# Approximate values from a learned model (not simulated directly)

the KNbO3/PbSn0.5Ti0.5O3 heterojunction, (001) orientation, at the in-plane lattice constant of KTaO3 was studied in an ML model of a dielectric-dependent hybrid + spin-orbit coupling (remark: this method failed a lab check), where its CBO (PbSn0.5Ti0.5O3 relative to KNbO3) equals 1.0 eV.